Surrogate-model predictions for real and hypothetical materials (not simulated directly)

ML-r²SCAN+rVV10 with HSE06 band edges run on strontium tungstate (101) covered by tetragonal barium titanate (110) finished: ΔEv (film relative to the substrate) = 1.22 eV
ML-r2SCAN meta-GGA run on KBeHCl2 in Pnma, (012) surface finished: E_surf = 0.19 J m⁻²